At the ML-r2SCAN level, the (10-1) surface of CdZn2V2O8 (P21/c) (from the bulk band edges) shows an ionisation energy of 7.7 eV.

According to ML-r2SCAN, the (100) facet of Zr2Ca3O7 (Cmc21) (from the bulk band edges) has an ionisation energy of 5.0 eV.

At the ML-r2SCAN+U+rVV10 level, the (10-1) surface of Cr2HfCl10 (P-1) (from the bulk band edges) shows an ionisation energy of 7.8 eV.

At the ML-r2SCAN level, the (112) facet of CdBaPF (P4/nmm) (from the bulk band edges) shows an ionisation energy of 3.8 eV.

At the ML-r2SCAN level, the (0001) facet of Ru2GaBa3O9 (P63/mmc) (from the bulk band edges) shows an ionisation energy of 4.5 eV.

At the ML-HSE06 level, the (011) facet of Ga2Ba3N4 (P212121) (from the bulk band edges) shows an ionisation energy of 2.5 eV.

At the ML-r2SCAN+U level, the (116) facet of NpK2O4 (I4/mmm) (from the bulk band edges) shows an ionisation energy of 4.2 eV.

According to ML-r2SCAN+U, the (011) facet of Mn4Ca7O12 (P21/c) (from the bulk band edges) has an ionisation energy of 3.6 eV.